Ti2Si (I4/mcm), (100) slab / ML-RPBE / γ_surf 2.3 J/m^2
(La2O3)0.263(SiO2)0.496(P2O5)0.241 glass / ML-r2SCAN+rVV10 (remark: a learned potential made the glass) / tensile modulus 62 GPa
VTe2 bilayer / ML-r2SCAN+rVV10 (remark: this method failed a lab check) / ideal work of separation 0.36 J/m^2
LaSc0.75In0.25O3/SrZrO3 on SrHf0.5Ti0.5O3(001) / an ML model of a dielectric-dependent hybrid + SOC (remark: this method failed a lab check) / barrier height for holes going from the first layer to the second layer 0.5 eV
KBa3SiS3 (Pban), neutral Si vacancy, Si-rich / ML-r2SCAN+rVV10 / formation energy E_f 1.1 eV
LaSc0.25Lu0.75O3/SrSnO3 on NdScO3(001) / an ML model of a dielectric-dependent hybrid + SOC (remark: this method failed a lab check) / barrier height for holes going from the first layer to the second layer 1.1 eV
Si0.46Ta0.37La0.17O1.633N0.311 glass / ML-r2SCAN (remark: a learned potential made the glass) / ΔE_form -2.7 eV per atom
HoWB4 (Pbam), at 300 K / ML-r2SCAN / κ_lat without phonon-isotope scattering 39 W m⁻¹ K⁻¹
WB2/InP (001) Schottky junction / ML-r2SCAN with HSE06 band edges (remark: this method failed a lab check) / electron Schottky barrier 0.3 eV
orthorhombic GeS (100) deposited on tetragonal BaAl2Te4 (100) / ML-r2SCAN+rVV10 with HSE06 band edges / barrier height for holes going from the film to the substrate 0.8 eV
Sr3Li2SiTe5Se5 (Cc) / ML-r2SCAN+rVV10 / CBM effective mass 0.4 m_e
monolayer SnSe2 on Cu(100) / ML-r2SCAN+rVV10 / work per unit area to rigidly separate the interface 3.1 J/m^2
InGaAs (In content 31.25%)/InAlAs (In content 43.75%) heterostructure, pseudomorphic on GaAs(001) / ML-HSE06 + SOC (remark: this method failed a lab check) / barrier height for electrons going from the first layer to the second layer 0.5 eV
BeAl2CeN4 (Pc) / ML-r2SCAN / optical dielectric constant calculated with r2SCAN 6.9
SrCa3O4 (P2/m), native oxygen interstitial, at the allowed chemical potentials that minimize its formation energy / ML-r2SCAN with HSE06 band edges (remark: further charges may be stable) / formation energy (EF = Eg/2) 1.9 eV
BaSrH4C4N8 (C2/c) / ML-r2SCAN / incompressibility 38 GPa
Mg4Hf3O10 (I4/mmm), (103) slab, from the bulk band edges / ML-HSE06 / IP 6.5 eV
Y2SnS4 (R-3m), neutral sulfur vacancy, in the sulfur-rich limit / ML-r2SCAN+rVV10 / formation energy E_f 3.6 eV
Ba2In2O5 (barium indate) (P2_1/c) / ML-r2SCAN / effective mass of holes 1.7 m_e
Ba3LaGdO6 (P-3m1), neutral oxygen vacancy, in the oxygen-rich limit / ML-PBEsol / formation energy E_f 6.3 eV
FePTeO3 (P1) / ML-r2SCAN+rVV10 / effective mass of holes 2.6 m_e
Cs3BeH5 (I4/mcm), (100) slab / ML-r2SCAN / γ_surf 0.2 J/m^2
Sr3(BH4)3(BO3) (R3), strontium hopping between interstitial positions, ion charge: 2, path: the easiest / ML-r2SCAN on a learned potential's paths / activation energy for migration 1.8 eV
RaRuCl6 (C2/c), (010) slab / ML-r2SCAN+rVV10 / IP 6.5 eV